Estimates for ideal, clean interfaces

We ran ML-r²SCAN+rVV10 on F-43m GaSb(100) on F-43m GaAs(100) and found that its ideal work of separation is 1.07 J/m2.